Predictions of a model fitted to DFT for possibly hypothetical materials (not simulated directly)

Calculations on Ge3Sc4 in I-43d with ML-r2SCAN yield an interband ε2 (5 eV) of 10.